Rough figures, taken from calculations and perturbed at random

With approximate HSE06, we obtain for the Ba_Hf-Mg_Hf pair in monoclinic HfO2 (remark: the host may rearrange around Ba_Hf–Mg_Hf(0); the host may rearrange around Ba_Hf(0)) a fixed-charge binding energy (q = 0) of 1.68 eV.
With approximate HSE06, we obtain for substitutional Mn on the Ga site adjacent to a vacant Ga site in wurtzite GaN an energy gain upon Mn_Ga(0) + v_Ga(0) → Mn_Ga–v_Ga(0) of 0.78 eV.